Estimated by a model fitted to DFT

According to ML-HSE06, La on Hf's site next to interstitial Co in HfO2 in Pca21 (remark: shallow levels aren't counted) has a charge-state transition level (2−/1−) referenced to the VBM of 5.13 eV.